Machine-learning estimates, not calculations

We ran estimated r2SCAN+rVV10 on cubic Ir(100) on a body-centered tetragonal Pa(110) substrate and found that its work of separation is 6.6 J/m².

When rhombohedral perovskite CsGeI3(11-20) on a tetragonal PbTiO3(100) substrate is calculated with estimated r2SCAN+rVV10, the work of separation is 0.3 J/m².

When face-centered cubic Rh(100) on a rhombohedral RbLuS2(10-11) substrate is calculated with estimated r2SCAN+rVV10 (remark: this method failed a lab check: work of separation), the work of separation is 1.5 J/m².

We ran estimated r2SCAN+rVV10 on Fm-3m LaTe(100) on Pnma LaAsTe(101) (remark: this method failed a lab check: work of separation) and found that its work of separation is 0.9 J/m².

When hexagonal Mg(0001) on a rhombohedral Ba2NF(10-14) substrate is calculated with estimated r2SCAN+rVV10 (remark: this method failed a lab check: work of separation), the work of separation is 0.8 J/m².

When tetragonal YPO4(100) on a tetragonal Ba2ZrO4(110) substrate is calculated with estimated r2SCAN+rVV10, the work of separation is 1.4 J/m².

We ran estimated r2SCAN+rVV10 on hexagonal Hf(0001) on a monoclinic Nb6C5(11-1) substrate and found that its work of separation is 5.1 J/m².

When orthorhombic PtSi(101) on a rutile-type RuO2(110) substrate is calculated with estimated r2SCAN+rVV10, the work of separation is 2.2 J/m².

We ran estimated r2SCAN+rVV10 on cubic Yb(100) on a cubic Cs2PbCl6(100) substrate (remark: this method failed a lab check: work of separation) and found that its work of separation is 2 J/m².

We ran estimated r2SCAN+rVV10 on cubic AuZn(100) on a β-Ta2N(0001) substrate and found that its work of separation is 3.8 J/m².

When P-Ti3AlC(110) on a FeSi-type PdGa(100) substrate is calculated with estimated r2SCAN+rVV10, the work of separation is 3.5 J/m².

When pyrochlore Gd2Ti2O7(100) on an orthorhombic inverse perovskite Sr3SiO(010) substrate is calculated with estimated r2SCAN+rVV10, the work of separation is 2.2 J/m².

We ran estimated r2SCAN+rVV10 on Co(0001) on Mo-ended SrMoO3(001) (cubic perovskite structure) (remark: this method has passed no lab check, and failed one on pairs that react) and found that its work of separation is 2.5 J/m².

We ran estimated r2SCAN+rVV10 on cubic HfRu(110) on a face-centered cubic Au(100) substrate and found that its work of separation is 3.7 J/m².

When hexagonal WN(0001) on a tetragonal ZrSiSe(001) substrate is calculated with estimated r2SCAN+rVV10, the work of separation is 1.7 J/m².

We ran estimated r2SCAN+rVV10 on MgCu2-type ZrW2(111) on a cubic LuS(100) substrate and found that its work of separation is 2.5 J/m².